Properties predicted by machine learning for known or invented materials (not first-principles results).

Q: What does ML-r²SCAN+U on a learned potential's paths give for fluorine vacancy migration in rhombohedral NaTl$_3$Ga$_6$Si$_6$O$_{21}$(BO$_3$)$_3$F (R3m) (ion charge: -1, path: the easiest)?
A: The migration barrier is 3.7 eV.

Q: What does ML-r²SCAN+rVV10 with HSE06 band edges give for the orthorhombic LaOS(201)/cubic GaAs(110) heterojunction?
A: The valence offset (film less substrate) is -0.5 eV.

Q: What does ML-r2SCAN give for monoclinic Y$_{12}$O$_{17}$ (yttrium oxide) (C2/m)?
A: The shear modulus is 65 GPa.

Task: estimate the ML-r2SCAN result for the (100) surface plane of monoclinic La$_6$Pd$_2$O (lanthanum palladium oxide) (P2$_1$/c).
Answer: work function 2.6 eV

Task: estimate the ML-r²SCAN+U result for Mg2Bi2CuZnF14 (C2/c).
Answer: formation energy -2.9 eV/atom

Q: What does ML-r²SCAN+rVV10 with HSE06 band edges give for an orthorhombic Pt$_3$Ge$_2$(001) contact to monoclinic SrSiO$_3$(11$\bar{1}$) (remark: this method failed a lab check)?
A: The electron barrier is 2.4 eV.

Q: What does ML-r2SCAN give for LiSr3Sn (Cmcm)?
A: The resistivity at 300 K is 69 μΩ cm.

Q: What does ML-r²SCAN+rVV10 give for ML α-In$_2$Se$_3$ (octahedral In down) on a Mg(10$\bar{1}$0) electrode?
A: The unrelaxed work of separation is 2.4 J/m².

Task: estimate the ML-r2SCAN result for tetragonal CdInGa$_9$Sn$_2$O$_{20}$ (P4$_1$2$_1$2).
Answer: shear modulus 71 GPa

Task: estimate the ML-r²SCAN+rVV10 with HSE06 band edges result for F-43m ZnSe(110) on Pnma GdAlO3(110) (remark: 4f levels left out).
Answer: valence offset (film less substrate) 2.7 eV

Q: What does ML-r²SCAN with HSE06's shift give for amorphous Sn20Ge12Se68 (remark: a learned potential made the glass; this method failed a lab check)?
A: The predicted Tauc gap is 1.2 eV.

Task: estimate the ML-RPBE result for the (117) surface plane of tetragonal NiCu$_3$ intermetallic (P4/mmm).
Answer: adsorption energy of C by RPBE 2.6 eV

Task: estimate the ML model of the study of a defect (r²SCAN, against HSE06's band edges) result for indium-site iron in orthorhombic CsInSb$_4$ (cesium indium antimonide) (Pnma) (remark: further charges may be stable).
Answer: defect's formation energy in mid-gap, under the growth that favours it 1.1 eV

Q: What does ML-HSE06+SOC give for the Ga$_{0.75}$In$_{0.25}$P/Ga$_{0.25}$Al$_{0.75}$As heterojunction, (001) orientation, at the in-plane lattice constant of AlAs$_{0.8125}$P$_{0.1875}$ (remark: this method failed a lab check)?
A: The hole barrier from the first layer into the second is 0.0 eV.

Task: estimate the ML-HSE06 result for glassy 55MgO-28TiO$_2$-17SiO$_2$ (mol%) (remark: a learned potential made the glass).
Answer: predicted gap with tail states 4.5 eV

Task: estimate the ML-r²SCAN+rVV10 result for glassy Si$_{29}$In$_9$Ge$_{30}$Se$_{32}$ (remark: a learned potential made the glass).
Answer: formation energy -0.1 eV/atom

Q: What does ML-r2SCAN give for orthorhombic Sr$_4$HfSiO$_8$ (Cmmm)?
A: The electron effective mass is 0.6 m_e.

Q: What does ML-r2SCAN give for amorphous SiO2/HfO2 with an oxide layer of Hg, at 10.9×10¹⁴ cations/cm² (remark: a learned potential made the glass; this method failed a lab check; the HfO2 is largely crystalline)?
A: The threshold shift is -0.66 V.

Task: estimate the ML-r2SCAN result for the (001) surface plane of monoclinic Mg$_2$Sn$_5$Se$_{12}$ (magnesium tin selenide) (P2/m) (from the bulk band edges).
Answer: ionization potential 6.2 eV

Q: What does ML-HSE06+SOC give for Al0.5Ga0.5N/InP on AlN(0001) (remark: this method failed a lab check)?
A: The electron barrier from the first layer into the second is -0.9 eV.

Q: What does ML-r2SCAN give for cubic AlEu$_2$(CN$_2$)Br$_3$ (Fd$\bar{3}$m) (remark: without LO-TO splitting)?
A: The highest zone-center phonon is 2212 cm-1.

Task: estimate the ML-r²SCAN+rVV10 result for the Ti$_2$SbTe$_2$ homobilayer (remark: this method failed a lab check).
Answer: work of separation 0.38 J/m²

Task: estimate the ML-r2SCAN result for the (110) surface plane of cubic MoRe$_2$Mg intermetallic (Fm$\bar{3}$m).
Answer: surface energy 2.3 J/m2

Task: estimate the ML-r2SCAN result for orthorhombic CsTbSc$_7$B$_7$S$_{23}$ (Pnma).
Answer: static dielectric constant 12